Approximate values from a learned model for real and hypothetical materials (not first-principles results).

compound; symmetry; theory; rigidity modulus [GPa]
MnWMoO6; Pc; ML-DFT-r2SCAN; 83
C2GeZr4; Cmcm; ML-DFT-r2SCAN; 104
Mn4Si4Ti3; Immm; ML-DFT-r2SCAN; 90
MgNiO4Pd; Imma; ML-r2SCAN+U; 59
Mg5N5Nb; Pbcm; ML-DFT-r2SCAN; 72
AlCo3Si4; I4/m; ML-DFT-r2SCAN; 99
B2TaTi; Cmcm; ML-DFT-r2SCAN; 211
CaHg2O2; Cmc21; ML-DFT-PBEsol; 20.7